Q: What does ML-r2SCAN give for BaNi3Sn2 [C2/m] (remark: probably metallic, and in good metals electrons carry most of the heat)?
A: The κph,min is 0.531 W m⁻¹ K⁻¹.